Within ML-r²SCAN, a monoclinic Mg3Ag6Ga2(001) slab (C2/m) is found to have a surface energy of 0.82 J/m2.
The (010) surface of Pa4Mn3BiAs3Ru (Cc) was studied in ML-r²SCAN, where its surface energy equals 1.23 J/m2.
Within ML-r²SCAN, the (100) surface of Ba12TiRu3O28 (P1) is found to have a surface energy of 0.49 J/m2.
a rhombohedral MgMo6O12(11-20) slab (R-3) was studied in ML-r²SCAN, where its surface energy equals 1.22 J/m2.
Within ML-r²SCAN, a tetragonal BeSi2B2(001) slab (I-42d) is found to have a surface energy of 2.10 J/m2.
Within ML-r²SCAN, the (041) surface of BaPdAl3 (Cmcm) is found to have a surface energy of 0.91 J/m2.
Within ML-r²SCAN, a tetragonal CeMg12(411) slab (I4/mmm) is found to have a surface energy of 0.87 J/m2.
Within ML-r²SCAN, a rhombohedral Zr3AlRe5(01-15) slab (R-3) is found to have a surface energy of 2.82 J/m2.
Within ML-r²SCAN+rVV10, an orthorhombic CrGeSe4(011) slab (Cmc2_1) is found to have a surface energy of 0.35 J/m2.
an orthorhombic ZnMnPtO4(121) slab (Imma) was studied in ML-r²SCAN, where its surface energy equals 1.24 J/m2.
a hexagonal CaBe3O4(10-12) slab (P-62c) was studied in ML-r²SCAN, where its surface energy equals 1.44 J/m2.
an orthorhombic Cu2GeSe3(031) slab (Imm2) was studied in ML-DFT-LDA, where its surface energy equals 0.47 J/m2.
a laurionite-type Sr(OH)I(201) slab was studied in ML-r²SCAN+rVV10, where its surface energy equals 0.39 J/m2.
a tetragonal In2GeTe(001) slab (I-42d) was studied in ML-r²SCAN+rVV10, where its surface energy equals 0.70 J/m2.
a hexagonal YAs(10-11) slab (P6_3/mmc) was studied in ML-r²SCAN+rVV10, where its surface energy equals 1.27 J/m2.
Within ML-r²SCAN, a monoclinic Cd15Zn16AlPTe31(010) slab (Cm) is found to have a surface energy of 0.27 J/m2.